Properties predicted by machine learning for real and hypothetical materials.

## C16H12I2Ga4 (P21/c, #14)
ML-r²SCAN+rVV10 shifted to the HSE06 gap results
predicted absorption edge offset above E_g: 0.121 eV

## ZnTa2LaC2S2 (P1, #1)
ML-r2SCAN results
imaginary permittivity ε″ at 633 nm: 9.0

## Li6Ba8Ca2NF23 (I4/mmm)
ML-r2SCAN results
elastic modulus (E): 99 GPa

## TiLa3 (Pmmn, #59)
ML-r2SCAN results
lowest plasma frequency ω_p: 2.16 eV

## YCu4S4 (I-42m, #121)
ML-r2SCAN results
ε_2 at 3 eV excluding the intraband (Drude) term: 3.37

## AlCoV (Pmmm, #47)
ML-r2SCAN results
bulk modulus (K): 165 GPa

## SrBO3H (P21/c, #14), 300 K
ML-r2SCAN results
lattice thermal conductivity of a polycrystal with 100 nm grains: 2.25 W/mK

## PtZnF6 (R-3, #148), oxygen-on-fluorine substitution (O_F), Δμ at the growth limit of lowest defect ΔH_f
ML-r²SCAN with HSE06 band edges results
remark: further charges may be stable
E_f(q = 0, E_F = E_VBM): 1.53 eV